Compound & Symmetry & System & Theory & Remark & Result \\
\hline
hexagonal Rb$_3$VF$_8$ & P6$_3$mc, no. 186 & - & ML-r²SCAN+U & - & bulk modulus 25.0 GPa \\
trigonal Cr$_2$OsC & P3m1, no. 156 & - & ML-DFT (r2SCAN) & - & formation energy 0.08 eV per atom \\
tetragonal CuAlSe$_2$(101)/half-Heusler LiZnN(110) heterostructure & - & - & ML-r²SCAN+rVV10 with HSE06 band edges & - & valence offset (film less substrate) 0.02 eV \\
NbB$_2$/Si(001) interface & - & - & ML-DFT (r2SCAN) & - & interface energy 1.51 J/m² \\
PdTiMnIr & F-43m & - & ML-DFT (r2SCAN) & - & bulk modulus 190 GPa \\
triclinic MgCo$_4$Ta$_{12}$O$_{36}$ & P1, no. 1 & - & ML-hybrid DFT (HSE06) & - & estimated band gap 1.96 eV \\
tetragonal Tl$_2$CdGeSe$_4$ & I$\bar{4}$2m, no. 121 & - & ML-r²SCAN+rVV10 & - & bulk modulus 32.2 GPa \\
TlYSe2 & R-3m & (0001) surface & ML-DFT (r2SCAN) & - & ionization energy 4.22 eV \\
amorphous Hf48Ni31W21 oxide & - & - & ML-DFT (r2SCAN) & a learned potential made the glass & static dielectric constant 15.4 \\
NiGe/3C-SiC(110) interface & - & - & ML-DFT (r2SCAN) & - & interface energy 2.22 J/m² \\
YSe/O-terminated diamond(001) interface & - & - & ML-r²SCAN with HSE06 band edges & this method failed a lab check & electron barrier 3.97 eV \\
face-centered cubic gold & - & Ca as a dilute alloying solute & ML-DFT (r2SCAN) & - & heat of solution from its element -2.10 eV \\